Machine-learning estimates, not calculations

Crystal  Functional  Remark  W_sep [J/m2]
cubic lithium selenide (111) deposited on rhombohedral RbDyS2(0001)  ML-r2SCAN+rVV10  -  0.27
R-3m B13C2(01-12) on Pbca HfO2(011)  ML-r2SCAN+rVV10  this method failed a lab check: work of separation  3.04
CuAu(101) coating on niobium disilicide (0001)  ML-r2SCAN+rVV10  this method has passed no lab check, and failed one on pairs that react  3.03
hexagonal Sc5Si3(10-10) deposited on orthorhombic hafnium digermanide (010)  ML-r2SCAN+rVV10  -  2.98
hexagonal zirconium monotelluride (10-11) deposited on orthorhombic TaVO5(100)  ML-r2SCAN+rVV10  this method failed a lab check: work of separation  1.54
cubic NbIr3(111) deposited on hexagonal molybdenum monocarbide (10-10)  ML-r2SCAN+rVV10  -  5.18
tetragonal indium(101) deposited on trigonal barium magnesium niobate (01-11)  ML-r2SCAN+rVV10  this method failed a lab check: work of separation  0.75
cubic sodium chloride (110) deposited on rhombohedral LiRhO2(10-14)  ML-r2SCAN+rVV10  -  0.86
trigonal SrMg2Sb2(0001) deposited on trigonal aluminum phosphate (0001)  ML-r2SCAN+rVV10  -  1.62
trigonal magnesium antimonide (10-11) deposited on cubic magnesium stannide (111)  ML-r2SCAN+rVV10  -  0.93
cubic silver(111) deposited on monoclinic Sb2AsS2(20-1)  ML-r2SCAN+rVV10  this method failed a lab check: work of separation  0.86
Cmcm TaB(010) on P-62m Pd2Si(0001)  ML-r2SCAN+rVV10  -  4.68